Estimated by a model fitted to DFT

cubic LaZn (100) grown on delafossite PtCoO2 (01-12)
functional: estimated r2SCAN+rVV10
work of separation: 3.2 J/m²

Cu3Au-type PaIr3 (110) grown on B2 HoRh (100)
functional: estimated r2SCAN+rVV10
work of separation: 4.67 J/m²

cubic NaBr (110) grown on rhombohedral BaSnF6 (11-20)
functional: estimated r2SCAN+rVV10
work of separation: 0.31 J/m²

P-6m2 WC(10-10) on Pna21 BiInO3(010)
functional: estimated r2SCAN+rVV10
remark: this method failed a lab check: work of separation
work of separation: 1.72 J/m²

hexagonal Sc5Ge3 (10-10) grown on α-Ga (100)
functional: estimated r2SCAN+rVV10
work of separation: 2.37 J/m²

hexagonal TaB2 (0001) grown on cubic CdTe (111)A
functional: estimated r2SCAN+rVV10
remark: this method failed a lab check: work of separation
work of separation: 2.11 J/m²

orthorhombic CaTiO3 (010) grown on tetragonal BiOBr (001)
functional: estimated r2SCAN+rVV10
work of separation: 0.46 J/m²

Td-WTe2 (001) grown on tetragonal Sn (100)
functional: estimated r2SCAN+rVV10
work of separation: 0.4 J/m²

monoclinic Cu2SnS3 (010) grown on monoclinic Ga2Se3 (010)
functional: estimated r2SCAN+rVV10
work of separation: 1.15 J/m²

Fm-3m Th(111) on R-3m KPrS2(10-14)
functional: estimated r2SCAN+rVV10
remark: this method failed a lab check: work of separation
work of separation: 0.9 J/m²

cubic KTaO3 (110) grown on orthorhombic SiSe2 (010)
functional: estimated r2SCAN+rVV10
work of separation: 0.28 J/m²

cubic ZrO2 (111) grown on cubic BaZrO3 (100)
functional: estimated r2SCAN+rVV10
work of separation: 1.61 J/m²